# Approximate values from a learned model for materials that may not exist

Hf3SiO8 (I-42m), N-on-O substitution (N_O) / ML-HSE06 (remark: further charges may be stable) / trap level Et − Ev (0/-) 1.90 eV
Pd9FeIn2 (Cmmm) / ML-r²SCAN / estimated electronic band gap 0.00 eV
TiTlB (Cmcm), (111) surface / ML-r²SCAN / surface energy 1.03 J m-2
Os(0001) deposited on MgF2(110) / ML-r²SCAN+rVV10 (remark: this method failed a lab check) / ideal work of separation 0.64 J m-2
MoSi2O7 (Pnnm) / ML-r²SCAN / hole eff. mass 4.6 m_0
CoAl2TePt8 (Cmmm) / ML-r²SCAN+U / shear modulus G 70 GPa
Nd3CuGeS7 (P63), neutral S vacancy, S-rich / ML-r²SCAN+rVV10 / ΔEf 2.08 eV
PtSn2 (Fm-3m), Pt and Sn on each other's sites, charge: 0 / ML-r²SCAN / site-exchange energy for two neighboring atoms 2.12 eV